compound; functional; remark; work of adhesion (Wad) [J/m2]
YGaI bilayer; ML-r²SCAN+rVV10; this method failed a lab check; 0.24
GeTiTe4 bilayer; ML-r²SCAN+rVV10; this method failed a lab check; 0.35
MoZnTeO6 bilayer; ML-r²SCAN+rVV10; this method failed a lab check; 0.54
CrSBr bilayer; ML-r²SCAN+rVV10; this method failed a lab check; 0.24
ZnGe4H2Se4(H2Se)2 bilayer; ML-r²SCAN+rVV10; this method failed a lab check; 0.24
bilayer Cr3S4; ML-r²SCAN+rVV10; this method failed a lab check; 0.37
NbTe2Cl2 bilayer; ML-r²SCAN+rVV10; this method failed a lab check; 0.25
Ni2AsS2 bilayer; ML-r²SCAN+rVV10; this method failed a lab check; 0.45
CdBr2 bilayer; ML-r²SCAN+rVV10; this method failed a lab check; 0.18
In2S5 bilayer; ML-r²SCAN+rVV10; this method failed a lab check; 0.38
ZrAsBr homobilayer (parent space group 59); ML-r²SCAN+rVV10; this method failed a lab check; 0.26
Mn2NiSe4 bilayer; ML-r²SCAN+rVV10; this method failed a lab check; 0.47